1. Li4OI2 (I4/mmm), N_O, in the growth that favours it most: ML-r²SCAN with HSE06 band edges (remark: further charges may be stable) midgap formation energy 1.2 eV